# A fitted model's guesses (not first-principles results)

When monoclinic YAgSeS in P21, no. 4 is calculated with ML-r2SCAN, quasi-harmonic to first order, the r²SCAN orientation-averaged coefficient of linear thermal expansion at 300 K is 13 ppm/K.